Estimated by a model fitted to DFT

[ML-DFT-HSE06] 4H-SiC (P63mc, No. 186), (Mo_C + Sc_Si) complex (remark: shallow levels aren't counted): (-1/0) CTL above the VBM = 2.76 eV
[surrogate DFT-HSE06] wurtzite GaN (P63mc, No. 186), (Co_i + Li_i) complex (remark: shallow levels aren't counted): (0/+2) CTL above the VBM = 3.15 eV
[surrogate DFT-HSE06] monoclinic HfO2, (Li_Hf + K_i) complex (remark: shallow levels aren't counted): (0/+1) CTL above the VBM = 0.72 eV
[ML-predicted DFT-HSE06] 2H-AlN, (Be_Al + Fe_Al) complex (remark: shallow levels aren't counted): (0/+1) CTL above the VBM = 0.27 eV